Formula & Functional & Remark & n-SBH [eV] \\
\hline
BeTe(110) contacted by Pd$_{5}$B$_{2}$ & ML-r²SCAN with HSE06 band edges & this method failed a lab check & 1.7 \\
V3Sb on AlGaN2(0001) & ML-r²SCAN with HSE06 band edges & this method failed a lab check & 1.0 \\